Surrogate-model predictions

Q: What does ML-r²SCAN+rVV10 give for Na3OCl(110) [Pm-3m] deposited on lithium iodide (100) [Fm-3m]?
A: The work of separation W_sep is 0.3 J/m^2.

Task: estimate the ML-r²SCAN+rVV10 result for chromium monoboride (111) [Cmcm] deposited on potassium telluride (110) [Fm-3m] (remark: this method failed a lab check: work of separation).
Answer: work of separation W_sep 0.8 J/m^2

Q: What does ML-r²SCAN+rVV10 give for CoGa3(111) [P42/mnm] deposited on molybdenum diselenide (0001) [P63/mmc] (remark: this method failed a lab check: work of separation)?
A: The work of separation W_sep is 0.6 J/m^2.

Q: What does ML-r²SCAN+rVV10 give for Ta2Se3(10-1) [P21/m] deposited on hafnium oxide (100) [Pca21] (remark: this method failed a lab check: work of separation)?
A: The work of separation W_sep is 0.4 J/m^2.

Q: What does ML-r²SCAN+rVV10 give for CaNb2O4(011) [Pbcm] deposited on zinc metavanadate (10-1) [C2/m]?
A: The work of separation W_sep is 2.2 J/m^2.

Task: estimate the ML-r²SCAN+rVV10 result for sodium fluoride (100) [Fm-3m] deposited on cadmium germanium arsenide (110) [I-42d].
Answer: work of separation W_sep 0.2 J/m^2

Task: estimate the ML-r²SCAN+rVV10 result for scandium(0001) bonded to tin monoxide (001) (remark: this method failed a lab check: a work of adhesion's change between two substrates).
Answer: work of separation W_sep 1.3 J/m^2

Task: estimate the ML-r²SCAN+rVV10 result for lithium(110) [Im-3m] deposited on silica(100) [P41212] (remark: this method failed a lab check: work of separation).
Answer: work of separation W_sep 3 J/m^2

Task: estimate the ML-r²SCAN+rVV10 result for I4/mcm Zr2Si(101) on Pnma IrGe(001).
Answer: work of separation W_sep 4 J/m^2

Task: estimate the ML-r²SCAN+rVV10 result for NiMnSb(110) [F-43m] deposited on yttrium phosphide (100) [Fm-3m].
Answer: work of separation W_sep 1.4 J/m^2

Task: estimate the ML-r²SCAN+rVV10 result for lead(111) bonded to strontium hafnate (001) (remark: this method failed a lab check: a work of adhesion's change between two substrates).
Answer: work of separation W_sep 0.6 J/m^2

Task: estimate the ML-r²SCAN+rVV10 result for hafnium dihydride (101) [I4/mmm] deposited on magnesium iodide (0001) [P-3m1] (remark: this method failed a lab check: work of separation).
Answer: work of separation W_sep 0.2 J/m^2

Task: estimate the ML-r²SCAN+rVV10 result for gallium arsenide (110) [F-43m] deposited on lead iodide (0001) [P63mc].
Answer: work of separation W_sep 0.2 J/m^2

Q: What does ML-r²SCAN+rVV10 give for P21/m TaS3(10-1) on Pm-3m LaPb3(110)?
A: The work of separation W_sep is 1 J/m^2.

Task: estimate the ML-r²SCAN+rVV10 result for Pm-3m BaSnO3(100) on Pm-3m KMgH3(100).
Answer: work of separation W_sep 1.1 J/m^2

Task: estimate the ML-r²SCAN+rVV10 result for thorium mononitride (111) [Fm-3m] deposited on Cu3Au(100) [Pm-3m].
Answer: work of separation W_sep 3.2 J/m^2

Task: estimate the ML-r²SCAN+rVV10 result for sodium lutetium sulfide (0001) [R-3m] deposited on titanium trisulfide (001) [P21/m].
Answer: work of separation W_sep 0.4 J/m^2

Q: What does ML-r²SCAN+rVV10 give for Hf3AlN(010) [Cmcm] deposited on SrGa4O7(100) [C2/c] (remark: this method failed a lab check: work of separation)?
A: The work of separation W_sep is 3.8 J/m^2.

Q: What does ML-r²SCAN+rVV10 give for cobalt(10-11) [P63/mmc] deposited on lead sulfide (100) [Fm-3m] (remark: this method failed a lab check: work of separation)?
A: The work of separation W_sep is 1.8 J/m^2.

Q: What does ML-r²SCAN+rVV10 give for I4/mmm VNi3(001) on P63/mmc Ti(0001)?
A: The work of separation W_sep is 5.5 J/m^2.

Task: estimate the ML-r²SCAN+rVV10 result for silver(111) [Fm-3m] deposited on trivanadium silicide (111) [Pm-3n].
Answer: work of separation W_sep 2.6 J/m^2

Task: estimate the ML-r²SCAN+rVV10 result for cadmium sulfide (10-10) [P63mc] deposited on potassium hexachloroplatinate (100) [Fm-3m].
Answer: work of separation W_sep 0.3 J/m^2

Task: estimate the ML-r²SCAN+rVV10 result for dinickel silicide (001) [Pnma] deposited on lead(111) [Fm-3m].
Answer: work of separation W_sep 2.1 J/m^2

Task: estimate the ML-r²SCAN+rVV10 result for P21/m TaS3(10-1) on Pm-3m LaSn3(100).
Answer: work of separation W_sep 1.1 J/m^2